Output of a DFT surrogate for known or invented materials:

compound & symmetry & case & method & remark & result \\
\hline
amorphous Sb12Si4Se76S8 & - & - & an ML model of a learned potential & - & density 4.20 g/cm³ \\
GeAsTe & Pnna & 300 K & ML-r2SCAN+rVV10 & - & isotopically pure lattice thermal conductivity 2.29 W/(m K) \\
V₃Ba₃O₇F₂ & Im3̄m & - & ML-r²SCAN & - & plasma frequency 1.53 eV \\
TbSc3O6 & P21/m & at 300 K & ML-r²SCAN & - & isotopically pure lattice thermal conductivity 6.6 W/(m K) \\
InGaP₂(100) (P4̄m2) [zincblende (110)]/AlN(101̄0) (P6₃mc) stack & - & - & ML-r2SCAN+rVV10 & this method failed a lab check & work of separation 1.43 J/m² \\
amorphous tantalum silicon aluminum oxynitride (Si/(Ta+Si+Al) = 0.39, Al/(Ta+Si+Al) = 0.12, N/(N+O) = 0.35) & - & - & ML-r²SCAN & a learned potential made the glass & predicted gap with tail states 2.47 eV \\
single-layer SnSe₂ contacted by Mg(0001) & - & - & ML-r2SCAN+rVV10 & - & unrelaxed work of separation 6.53 J/m² \\
InGaAs (In fraction 0.8125)/AlAs interface grown on In₀.₃₇₅Ga₀.₆₂₅As(001) & - & - & ML-HSE06 with spin–orbit coupling & this method failed a lab check & electron barrier from the first layer into the second 0.74 eV \\